Machine-learning estimates for known or invented materials

Within ML-DFT-r2SCAN, Rb3Tl3P2O8 (Imm2) (remark: without LO-TO splitting) is found to have a maximum zone-center phonon frequency (no LO-TO splitting) of 1102 cm-1.
ThRu2B2S (I4/mmm) was studied in ML-PBEsol + SOC, where its ρ(300 K) equals 28.4 μΩ-cm.